MgMnVSe4 in Imm2 was studied in ML-DFT-r2SCAN, where its predicted E$_{gap}$ equals 0.00 eV.